Q: What does ML-r2SCAN+rVV10 give for a Pm-3n Nb3Ge(100)/F-43m AlSb(110) junction (remark: this method failed a lab check)?
A: The ideal work of separation (W_sep) is 2.24 J/m².

Task: estimate the ML-r2SCAN+rVV10 result for a P4/nmm LiOH(001)/R-3m La2GeI2(0001) junction (remark: this method failed a lab check).
Answer: ideal work of separation (W_sep) 0.12 J/m²

Task: estimate the ML-r2SCAN+rVV10 result for a Pm-3m YZn(100)/I4_1/amd YPO4(100) junction (remark: this method failed a lab check).
Answer: ideal work of separation (W_sep) 1.17 J/m²

Q: What does ML-r2SCAN+rVV10 give for a Pbcm PbO(100)/Imm2 SrSi6N8(010) junction (remark: this method failed a lab check)?
A: The ideal work of separation (W_sep) is 0.36 J/m².

Q: What does ML-r2SCAN+rVV10 give for an I4/mcm Ta5Ge3(110)/P6_3/mmc CrSb(10-10) junction (remark: this method failed a lab check)?
A: The ideal work of separation (W_sep) is 2.77 J/m².

Q: What does ML-r2SCAN+rVV10 give for a P2_1/m Nb2Se3(10-1)/Fd-3m ZnAl2O4(110) junction (remark: this method failed a lab check)?
A: The ideal work of separation (W_sep) is 0.64 J/m².

Task: estimate the ML-r2SCAN+rVV10 result for an I-4 ZnIn2Te4(100)/Pm-3m Mg3NF3(100) junction (remark: this method failed a lab check).
Answer: ideal work of separation (W_sep) 0.25 J/m²

Task: estimate the ML-r2SCAN+rVV10 result for a Fm-3m TiN(100)/Pa-3 MgTe2(110) junction (remark: this method failed a lab check).
Answer: ideal work of separation (W_sep) 0.71 J/m²

Q: What does ML-r2SCAN+rVV10 give for an I4/mmm MoSi2(001)/F-43m InAs(110) junction, lattice match 3 (remark: this method failed a lab check)?
A: The ideal work of separation (W_sep) is 1.35 J/m².

Q: What does ML-r2SCAN+rVV10 give for P4/nmm AcOBr(001) on F-43m YNiSb(110) (remark: this method failed a lab check)?
A: The ideal work of separation (W_sep) is 0.50 J/m².

Q: What does ML-r2SCAN+rVV10 give for Fm-3m ZrN(100) on R-3m KLuS2(0001) (remark: this method failed a lab check)?
A: The ideal work of separation (W_sep) is 0.25 J/m².

Q: What does ML-r2SCAN+rVV10 give for a Pnma SrZnO2(001)/P6_3/mmc Sc2O2S(0001) junction (remark: this method failed a lab check)?
A: The ideal work of separation (W_sep) is 1.43 J/m².

Task: estimate the ML-r2SCAN+rVV10 result for an Imm2 SrSi6N8(100)/P2/c MgWO4(110) junction (remark: this method failed a lab check).
Answer: ideal work of separation (W_sep) 1.99 J/m²

Task: estimate the ML-r2SCAN+rVV10 result for an Im-3m Ta(110)/R-3m NaYS2(0001) junction (remark: this method failed a lab check).
Answer: ideal work of separation (W_sep) 0.48 J/m²

Q: What does ML-r2SCAN+rVV10 give for a Fm-3m Al(111)/I4/mmm Ca4P2O(110) junction (remark: this method failed a lab check)?
A: The ideal work of separation (W_sep) is 0.85 J/m².

Q: What does ML-r2SCAN+rVV10 give for a P2_1/m ZrSe3(001)/I-42d ZnSiAs2(100) junction (remark: this method failed a lab check)?
A: The ideal work of separation (W_sep) is 0.24 J/m².